# Estimates from a network trained on simulations for real and hypothetical materials

- Li8TaNb7O24 (R3, rhombohedral), N_O, growth conditions giving the lowest defect formation energy: ML-r2SCAN with HSE06 band edges (remark: further charges may be stable) formation energy ΔEf with the Fermi level at the center of the bandgap 2.3 eV
- Li(110) on ZrO2(001) (baddeleyite structure): ML-r2SCAN+rVV10 with HSE06 band edges electron injection barrier 0.6 eV
- BaAtF (P4/nmm, tetragonal): ML-r2SCAN+rVV10 estimated band gap Eg 4.0 eV
- HgZn3Te4 (100) (P-43m, cubic), from the bulk band edges: ML-r2SCAN+rVV10 E_vac − E_VBM 5.1 eV
- Ag2MgTiS4 (I-4): ML-PBEsol shear modulus G 12 GPa
- CuGa2AsTe2 (I-4m2, tetragonal), temp. 300 K: ML-r²SCAN isotopically pure lattice thermal conductivity 14 W/(m·K)
- C10H10ClNO3 (P-1): ML-HSE06 estimated band gap Eg 3.6 eV
- P21/m ZrS3(001) on Pca21 Bi2MoO6(100): ML-r2SCAN+rVV10 with HSE06 band edges hole barrier from ZrS3 into Bi2MoO6 0.8 eV
- SrMgP3O2N5 (P21/c, monoclinic), temp. 300 K: ML-r²SCAN isotopically pure lattice thermal conductivity 4 W/(m·K)
- C16H12N8S2 (01-1) (P-1, triclinic): ML-r2SCAN+rVV10 E_vac − E_VBM 5.6 eV
- amorphous Pb71Bi14Mg15 oxide: ML-r2SCAN+rVV10 (remark: a learned potential made the glass) elastic modulus 35 GPa
- Pd2IrSn (P4/mmm, tetragonal): ML-r²SCAN shear modulus G 73 GPa
- Ca2MnTaO6 (P21/m): ML-r2SCAN+U and HSE06 ε(0) 28
- Nb3Ni3Ga2 (Cmcm, orthorhombic): ML-r²SCAN ωp 2.9 eV
- Zn12Sb3Te2P3I8 (110) (I-42m, tetragonal): ML-r2SCAN+rVV10 E_vac − E_VBM 5.4 eV
- amorphous Ta14Ge34Te27Se25: ML-r2SCAN with HSE06's shift (remark: a learned potential made the glass; this method failed a lab check) estimated E_Tauc 0.9 eV
- R-3m Sr3V2O8(01-12) on R-3c LaAlO3(01-12): ML-r2SCAN+rVV10 (remark: this method failed a lab check) separation work 1.7 J/m²
- K(110) in contact with YAlO3(010): ML-r2SCAN+rVV10 with HSE06 band edges electron injection barrier 3.0 eV
- MoNCl3 (P-1), (010) surface, from the bulk band edges: ML-r2SCAN+rVV10 E_vac − E_VBM 7.5 eV
- Ga6MoWO16 (I4/m, tetragonal): ML-r2SCAN+U effective mass (holes) 4 mₑ
- amorphous Ti0.53Si0.47O0.8N0.8: ML-r2SCAN with HSE06's shift (remark: a learned potential made the glass; this method failed a lab check) estimated E_Tauc 3.2 eV
- CdSe/InAlAs (50% In) heterojunction, pseudomorphic on InP(110): ML-HSE06+SOC (remark: this method failed a lab check) hole barrier from CdSe into In0.5Al0.5As -0.5 eV
- AgHgI3 (I-4, tetragonal), O_I: an ML model of the study of a defect (r2SCAN+rVV10, against HSE06's band edges) (remark: further charges may be stable) defect formation enthalpy at mid-gap EF under the growth conditions most favourable to the defect 1.9 eV
- HoNaSe2 (I41md, tetragonal): ML-HSE06 electronic dielectric constant 5.4